# Predictions of a model fitted to DFT for materials that may not exist

ML-r2SCAN meta-GGA run on Zr3Cr4MoAs5 (R-3m) finished: elastic constant (C33) = 195 GPa
ML-r2SCAN meta-GGA run on Pd10In6AlHf5 (P312) finished: elastic constant (C33) = 205 GPa
ML-r2SCAN meta-GGA run on PtGaBa3Si2 (Imm2) finished: elastic constant (C33) = 68 GPa
ML-r2SCAN meta-GGA run on Ca3O4 (Cmmm) finished: elastic constant (C33) = 181 GPa
ML-r2SCAN+rVV10 run on Sb2Te2Se (R-3m) finished: elastic constant (C33) = 33 GPa
ML-r2SCAN meta-GGA run on HoMoC2 (Pnma) finished: elastic constant (C33) = 364 GPa
ML-r2SCAN meta-GGA run on Au7Pd5Ga2Mg2Y (C2) finished: elastic constant (C33) = 176 GPa
ML-r2SCAN+U run on RbFe3S2O14H6 (R-3m) finished: elastic constant (C33) = 62 GPa